Estimated by a model fitted to DFT

{"formula": "baddeleyite-type HfO2", "case": "interstitial Li atom neighboring an interstitial Cu atom", "xc": "estimated HSE", "association energy ((Cu(i)-Li(i))[4+] from Cu(i)[3+] + Li(i)[+], positive = bound) [eV]": -0.4}